Neural-network predictions for real and hypothetical materials:

Calculations on BCu₃S₃ [R3̄] with ML-r2SCAN shifted to the HSE06 gap yield a refractive index nc at 589 nm of 3.0. Calculations on an As antisite on the Ga site in TlGa₃As₄ [P1̄] with ML-r2SCAN+rVV10 with HSE06 band edges (remark: further charges may be stable) yield an Ec − ε(1+/0) of 0.2 eV. With ML-r2SCAN, we obtain for YTa2NbO6 [Cm] a cohesive energy (E_coh) of 7.3 eV atom⁻¹. Calculations on the (010) surface of Bi3FeO6 [Cmc21] (from the bulk band edges) with ML-HSE06 yield a conduction band minimum below the vacuum level of 3.3 eV.